Rough figures, taken from calculations and perturbed at random

formula; case; functional; result
hcp Ti; vacancy-mediated Ru_Ti (V_Ti partner); approximate r2SCAN; migration enthalpy (in all three dimensions) 0.91 eV
zinc-blende GaP; mobile interstitial Sb in charge state +1; approximate r2SCAN; hopping barrier for long-range diffusion (in all three dimensions) 1.44 eV